Source of all values: a machine-learned model estimating the named method's output, not calculations or measurements. Some random noise has been added.

Within ML-HSE06 hybrid DFT, the capture energy (drop in energy on adding one neutral interstitial to the neutral cluster) for interstitial Mo trapped by a complex of one vacancy and four N on adjoining lattice sites in diamond cubic Si (Fd-3m) comes to -0.2 eV.
At the ML-HSE06 hybrid DFT level, the stepwise interstitial binding energy for the complex formed when the Mo_i defect joins the vacancy-centred SV cluster in diamond cubic Si (remark: all defects neutral) is 2.91 eV.
As for a lanthanum-for-gallium substitution neighboring interstitial fluorine in 3C-GaP, the E$_{bind}$ (neutral defects, energy released on pairing) with ML-HSE06 hybrid DFT comes out at about 1.28 eV.
The ML-r2SCAN meta-GGA value of the interface segregation energy (referenced to the dopant inside the semiconductor, negative if the best interface site attracts it) for the Sb_Si substitutional defect placed at the Cr3Ga-on-Si(110) interface (remark: an idealized interface) is -0.81 eV.
Result for Ge occupying one Si site placed at the TaAl3-on-Si(001) interface (remark: an idealized interface), ML-r2SCAN meta-GGA level, interface segregation energy (lowest-energy interface site minus semiconductor bulk site): -0.5 eV.
If ML-HSE06 hybrid DFT is used for the H–Cu complex (H_Si–Cu_i) in zinc-blende Si0.5Ge0.5 (ordered mixed crystal), the resulting association energy for neutral pair from neutral constituents (energy cost of separating the pair) is 2.40 eV.
Property: E_bind (positive = bound) for neutral pair from neutral constituents; system: a C_Ga-Fe_i pair in 3C-gallium(III) phosphide; ML-HSE06 hybrid DFT value: about 3.09 eV.
Using ML-HSE06 hybrid DFT, we find that the complex binding energy (neutral pair from neutral constituents, energy released on pairing) for a complex of a Fe interstitial defect and a B interstitial defect in AlAs is about 3.0 eV.
If ML-HSE06 hybrid DFT is used for Be at the Cd position neighboring Bi at the Cd position in zinc-blende cadmium(II) telluride, the resulting binding energy of the complex (positive if bound) for neutral pair from neutral constituents is 0.7 eV.
If you need the segregation energy per dopant atom for Bi on a host lattice site at the interface of YGe (CrB type) on SiGe(001) (remark: an idealized interface), ML-r2SCAN meta-GGA gives -1.3 eV.
Turning to an interface between Eu and Si(001) containing Ga substituting for Si (remark: an idealized interface), the ML-r2SCAN meta-GGA best-site segregation energy amounts to -1.3 eV.
Applied to Sc-site Ca next to Sc-site Ba (Ca<sub>Sc</sub>–Ba<sub>Sc</sub>) in cubic scandium sesquioxide (Ia-3), ML-HSE06 hybrid DFT gives the association energy (> 0 is attractive) for neutral defects as 0.0 eV.
Entry for the Pt_i-Fe_i complex in 3C-SiC: ML-HSE06 hybrid DFT binding energy (positive if they attract) (between neutral defects) = about 2.8 eV.
For Mo2C(111) covered first with 9.2e14 atoms/cm² of H and then with Mg(0001) (remark: this method has passed no lab check, and failed one on pairs that react), the ML-r2SCAN+rVV10 relaxed interfacial work of separation is 2.1 J/m².
For a fluorine interstitial adjacent to phosphorus replacing oxygen (F(i)–P(O)) in θ-Al2O3, the ML-HSE06 hybrid DFT pair binding energy for neutral pair from neutral constituents (> 0 is attractive) is 1.7 eV.
Using ML-r2SCAN meta-GGA, we find that the segregation energy (negative when the best interface site is more stable than a site inside the semiconductor) for B at a site normally held by Si at the junction of Cu and Si(110) (remark: an idealized interface) is -0.6 eV.
